Estimates for ideal, clean interfaces

With ML-r²SCAN+rVV10, we obtain for Ti(10-10) (P63/mmc)/Ta2C(01-11) (P-3m1) a work of separation of 4.5 J/m².
With ML-r²SCAN+rVV10, we obtain for P63/mcm Nb5N6(0001) on Pnma CoB(001) a work of separation of 2.8 J/m².